Rough figures, taken from calculations and perturbed at random.

Checked the approximate HSE06 migration barrier for 3D percolation for migration of the nitrogen interstitial in tetragonal ZrO2 (charge state +3) (remark: The lowest form's or the saddle's largest moves, in the smaller cell and then in HSE06, add up to over 0.8 Å, so HSE06's value is less sure) and got 0.67 eV.
System: a (10-11) GB in Ru with C and N interstitials at sites 2 and 3 respectively; functional: approximate LDA (VASP, on a learned potential's structure, mesh ang: 32); segregation energy normalized by the number of defects: about -0.88 eV.
This section concerns the Pd(110)/1L-PtTe2 contact (remark: this method failed a lab check: a barrier's change between two contacts, against spectra), whose electron injection barrier in approximate r2SCAN+rVV10 with HSE06 band edges is about 0.88 eV.
We report the approximate r2SCAN+rVV10 with HSE06 band edges ΔEv (film relative to the substrate) for TiO2(100) (P4_2/mnm) on a MgTe(10-10) (P6_3mc) substrate as -2.51 eV.
According to approximate r2SCAN+rVV10 with HSE06 band edges, the ΔEv (bottom layer relative to the top layer) for 1L-LaOCl/1L-WS2 (remark: this method failed a lab check: barrier for holes) equals about 2.45 eV.
Here the metastable (-1/-2) defect level below the bottom of the conduction band for C on O's site next to Hf on Al's site in alpha-Al2O3 (R-3c) is given by approximate HSE06 as 0.5 eV.
The predicted complex binding energy (neutral pair from neutral constituents, > 0 is attractive) for substitutional scandium on the gallium site next to substitutional arsenic on the nitrogen site (Sc_Ga–As_N) in wurtzite GaN, using approximate HSE06, is 0.12 eV.
Going by approximate r2SCAN+rVV10 with HSE06 band edges, the ΔEc (film relative to the substrate) for R-3m BaTiF6(01-12) on R-3c AlF3(01-12) should be about -3.44 eV.
Here the E_seg at the most stable site for As solute in hcp Co at 650 K is given by approximate r2SCAN as 0.02 eV.
Within the approximate PBE0 approximation, the (+1/0) defect level above the top of the valence band for substitutional zirconium on the gallium site next to substitutional nitrogen on the oxygen site (Zr_Ga–N_O) in beta-Ga2O3 takes the value 2.07 eV.
For interstitial hydrogen next to substitutional carbon on the boron site (H_i–C_B) in h-BN, approximate HSE06 gives the metastable (+2/+1) defect level below the bottom of the conduction band as about 3.25 eV.
The approximate HSE06 + SOC functional places the ΔEv (first layer relative to the second layer) for the In0.875Ga0.125P/InP heterojunction, coherently strained to (110)-oriented InP at 0.3 eV.
The approximate r2SCAN+rVV10 with HSE06 band edges number for the ΔEc (top layer relative to the bottom layer) of 1L-phosphorene/1L-PtSe2 is 0.14 eV.
This section concerns the B-doped a-Ti0.50Si0.50/Si contact (sample 21, dopant on Si site 1 in plane 3, with 4 Si neighbors), whose electron SBH shift in approximate r2SCAN (Ansatz, unrelaxed) is 0.63 eV.
